Li8Ti9C79 [Cmmm, No. 65] by ML-r2SCAN meta-GGA => formation energy 0.0 eV/atom
RbZnP3O9 [R32] by ML-r2SCAN meta-GGA => static dielectric constant 5.8
Hf(0001) on TiO2(110) (rutile structure) by ML-r2SCAN+rVV10 (remark: this method failed a lab check) => work of separation 3.4 J/m²
amorphous Cu92Pd8 oxide by ML-r2SCAN+rVV10 (remark: a learned potential made the glass) => density 5.8 g/cm³
Fm-3m Pd(110) on Pbca HfO2(011) by ML-r2SCAN+rVV10 with HSE06 band edges (remark: this method failed a lab check) => electron barrier 3.0 eV
Ba0.5Sr0.5TiO3/PbSn0.5Ti0.5O3 on LaLuO3(001) by an ML model of a dielectric-dependent hybrid+SOC (remark: this method failed a lab check) => hole barrier from the first layer into the second -0.2 eV
melt-quenched amorphous (HfO2)0.68(SiO2)0.18(TiO2)0.14 by ML-r2SCAN meta-GGA (remark: a learned potential made the glass) => static dielectric constant 16
Ba3Ga2H12 [P-3m1, No. 164] by ML-HSE06 hybrid DFT => electronic permittivity 3.7
LaS2 [C2/m, No. 12] by ML-r2SCAN meta-GGA => static dielectric constant 13
CoSbO4 [P21/c] by ML-r2SCAN meta-GGA (remark: without LO-TO splitting) => highest zone-center phonon 773 cm-1
melt-quenched amorphous (ZnO)0.643(Ga2O3)0.17(TiO2)0.187 by ML-r2SCAN+rVV10 (remark: a learned potential made the glass) => density 5.1 g/cm³
melt-quenched amorphous Ga3Ge18Te27S52 by ML-HSE06 hybrid DFT (remark: a learned potential made the glass) => estimated gap without tail states 2.0 eV